Learned estimates of DFT results for possibly hypothetical materials:

compound, symmetry, method, unscreened plasma energy of free electrons [eV]
Pt₇Zn₂P₄, No. 31, ML-r2SCAN, 2.67
LaNiZnGa2, Imm2, ML-r2SCAN, 4.73
Zn₃Au₃Zr₂, No. 160, ML-r2SCAN, 3.99
Rh₂Au₇Te₂, No. 44, ML-r2SCAN, 3.66